Estimated by a model fitted to DFT

1. ZnSe, lanthanum incorporated on the zinc sublattice adjacent to carbon incorporated on the zinc sublattice: ML-predicted DFT-HSE06 binding energy E<sub>b</sub> (energy cost of separating the pair) for (C<sub>Zn</sub>–La<sub>Zn</sub>)<sup>1+</sup> from C<sub>Zn</sub><sup>0</sup> + La<sub>Zn</sub><sup>1+</sup> 0.67 eV
2. InP, rhenium incorporated on the indium sublattice adjacent to nickel incorporated on the indium sublattice: estimated DFT-HSE06 binding energy E<sub>b</sub> (energy cost of separating the pair) for neutral pair from neutral constituents 1.05 eV
3. 4H-SiC in P6<sub>3</sub>mc, hexagonal, interstitial lithium adjacent to bromine incorporated on the carbon sublattice: ML-DFT-HSE06 binding energy E<sub>b</sub> (energy cost of separating the pair) for Fermi energy at the valence band edge -1.02 eV
4. zircon-type HfSiO<sub>4</sub>, lanthanum incorporated on the hafnium sublattice adjacent to germanium incorporated on the hafnium sublattice: ML-predicted DFT-HSE06 binding energy E<sub>b</sub> (energy cost of separating the pair) for (Ge<sub>Hf</sub>–La<sub>Hf</sub>)<sup>1+</sup> from Ge<sub>Hf</sub><sup>1+</sup> + La<sub>Hf</sub><sup>0</sup> 0.43 eV
5. monoclinic HfO<sub>2</sub> in P2<sub>1</sub>/c, monoclinic, interstitial nitrogen adjacent to interstitial beryllium: ML-DFT-HSE06 binding energy E<sub>b</sub> (energy cost of separating the pair) for (Be<sub>i</sub>–N<sub>i</sub>)<sup>1+</sup> from Be<sub>i</sub><sup>2+</sup> + N<sub>i</sub><sup>1-</sup> 1.43 eV
6. alpha-quartz SiO<sub>2</sub>, phosphorus incorporated on the oxygen sublattice adjacent to nitrogen incorporated on the oxygen sublattice: surrogate DFT-HSE06 binding energy E<sub>b</sub> (energy cost of separating the pair) for Fermi energy at the conduction band edge -0.53 eV
7. alpha-Al2O3 in R-3c, C on Al's site next to Na on Al's site: surrogate DFT-HSE06 binding energy E<sub>b</sub> (energy cost of separating the pair) for (C<sub>Al</sub>–Na<sub>Al</sub>)<sup>2+</sup> from C<sub>Al</sub><sup>1+</sup> + Na<sub>Al</sub><sup>1+</sup> 1.42 eV
8. BN in F-43m, Cd on B's site next to K on B's site: surrogate DFT-HSE06 binding energy E<sub>b</sub> (energy cost of separating the pair) for (Cd<sub>B</sub>–K<sub>B</sub>)<sup>2-</sup> from Cd<sub>B</sub><sup>1-</sup> + K<sub>B</sub><sup>1-</sup> 0.25 eV
9. GaAs, arsenic self-interstitial adjacent to indium incorporated on the gallium sublattice: estimated DFT-HSE06 binding energy E<sub>b</sub> (energy cost of separating the pair) for (In<sub>Ga</sub>–As<sub>i</sub>)<sup>2+</sup> from In<sub>Ga</sub><sup>0</sup> + As<sub>i</sub><sup>2+</sup> 0.05 eV
10. GaN, interstitial oxygen adjacent to the nitrogen self-interstitial: ML-predicted DFT-HSE06 binding energy E<sub>b</sub> (energy cost of separating the pair) for neutral pair from neutral constituents 1.19 eV
11. monoclinic ZrO<sub>2</sub> in P2<sub>1</sub>/c, monoclinic, interstitial cobalt adjacent to magnesium incorporated on the zirconium sublattice: surrogate DFT-HSE06 binding energy E<sub>b</sub> (energy cost of separating the pair) for (Mg<sub>Zr</sub>–Co<sub>i</sub>)<sup>0</sup> from Mg<sub>Zr</sub><sup>2-</sup> + Co<sub>i</sub><sup>2+</sup> 1.59 eV
12. ordered Hf<sub>0.5</sub>Zr<sub>0.5</sub>O<sub>2</sub> in Pc, monoclinic, tantalum incorporated on the hafnium sublattice adjacent to silver incorporated on the hafnium sublattice, ordered alloy: estimated DFT-HSE06 binding energy E<sub>b</sub> (energy cost of separating the pair) for neutral pair from neutral constituents 4.17 eV
13. zinc-blende ZnS, interstitial fluorine adjacent to sodium incorporated on the zinc sublattice: ML-DFT-HSE06 binding energy E<sub>b</sub> (energy cost of separating the pair) for Fermi energy at the conduction band edge 0 eV
14. hexagonal La<sub>2</sub>O<sub>3</sub>, yttrium incorporated on the lanthanum sublattice adjacent to magnesium incorporated on the lanthanum sublattice: surrogate DFT-HSE06 binding energy E<sub>b</sub> (energy cost of separating the pair) for neutral pair from neutral constituents 0.14 eV
15. Si, interstitial nickel adjacent to a substitutional gold dopant: ML-DFT-HSE06 binding energy E<sub>b</sub> (energy cost of separating the pair) for neutral pair from neutral constituents 0.64 eV
16. β-Si<sub>3</sub>N<sub>4</sub>, interstitial vanadium adjacent to a vacant nitrogen site: ML-predicted DFT-HSE06 binding energy E<sub>b</sub> (energy cost of separating the pair) for Fermi energy at mid-gap 3.48 eV
17. cubic Y<sub>2</sub>O<sub>3</sub>, carbon incorporated on the oxygen sublattice adjacent to aluminum incorporated on the yttrium sublattice: estimated DFT-HSE06 binding energy E<sub>b</sub> (energy cost of separating the pair) for neutral pair from neutral constituents 1.39 eV
18. bixbyite In<sub>2</sub>O<sub>3</sub>, molybdenum incorporated on the indium sublattice adjacent to aluminum incorporated on the indium sublattice: ML-DFT-HSE06 binding energy E<sub>b</sub> (energy cost of separating the pair) for (Al<sub>In</sub>–Mo<sub>In</sub>)<sup>3+</sup> from Al<sub>In</sub><sup>0</sup> + Mo<sub>In</sub><sup>3+</sup> 0.2 eV
19. Ge, substitutional tellurium dopant adjacent to a substitutional indium dopant: estimated DFT-HSE06 binding energy E<sub>b</sub> (energy cost of separating the pair) for Fermi energy at the conduction band edge 0.89 eV
20. monoclinic Ga<sub>2</sub>O<sub>3</sub>, interstitial manganese adjacent to titanium incorporated on the gallium sublattice: estimated DFT-HSE06 binding energy E<sub>b</sub> (energy cost of separating the pair) for Fermi energy at mid-gap -0.86 eV
21. alpha-SnO in P4/nmm, tetragonal, zirconium incorporated on the tin sublattice adjacent to beryllium incorporated on the tin sublattice: estimated DFT-HSE06 binding energy E<sub>b</sub> (energy cost of separating the pair) for (Be<sub>Sn</sub>–Zr<sub>Sn</sub>)<sup>2-</sup> from Be<sub>Sn</sub><sup>2-</sup> + Zr<sub>Sn</sub><sup>0</sup> 0.08 eV
22. ZnO, arsenic incorporated on the zinc sublattice adjacent to arsenic incorporated on the oxygen sublattice: surrogate DFT-HSE06 binding energy E<sub>b</sub> (energy cost of separating the pair) for (As<sub>O</sub>–As<sub>Zn</sub>)<sup>2+</sup> from As<sub>O</sub><sup>0</sup> + As<sub>Zn</sub><sup>2+</sup> 2.17 eV
23. bromellite (BeO), germanium incorporated on the beryllium sublattice adjacent to cadmium incorporated on the beryllium sublattice: estimated DFT-HSE06 binding energy E<sub>b</sub> (energy cost of separating the pair) for (Cd<sub>Be</sub>–Ge<sub>Be</sub>)<sup>0</sup> from Cd<sub>Be</sub><sup>0</sup> + Ge<sub>Be</sub><sup>0</sup> 0.32 eV